Estimates, from a fitted model

For each compound: ML-estimated atomic volume [Å³]; ML-estimated thermal conductivity [W/(m K)]; ML-estimated incompressibility [GPa]
N0.85C0.15 = 13.11 4.55 9.8
K0.9Cs0.1ErS2 = 25.8 2.98 47.5
InAgGeS4 = 23.4 0.91 36.7
SmPd1.6P2Se0.4 (space group I4/mmm, tetragonal) = 17.40 14.7 116
Pr2Sc2C3 = 18.00 3.59 89
K4FeP2O8 = 15.15 1.60 48.1
Mg3Nb3PbO12 (space group Imma, orthorhombic) = 11.98 1.50 142
Ca2Mn(OH)6 = 9.13 2.64 49.9
ScCuSm0.003Ca0.027O2 = 12.92 5.5 145
K2I2PdO7 = 17.66 1.13 26.2
CS2O2I = 22.4 1.90 10.2
Dy11Ir4In9 = 23.8 12.4 86
CaSm2O4 (space group Pna21) = 14.73 2.01 114
RbNaTe = 36.8 1.08 17.3
ErAgO2 = 15.92 5.8 122
VZn2ClO7 = 13.54 1.65 44.9